Properties predicted by machine learning

ML-DFT (r2SCAN) run on Ta7MnFe16Si8 (R3m) finished: magnetisation μ0M = 0.125 T
ML-r²SCAN+U run on β-nickel pyrophosphate finished: magnetisation μ0M = 0.000 T
ML-DFT (r2SCAN) run on Na3Sr5Sc4Cr4O24 (P1) finished: magnetisation μ0M = 0.037 T
ML-DFT (r2SCAN) run on CsCu3Pd2Se6 (Pmna) finished: magnetisation μ0M = 0.012 T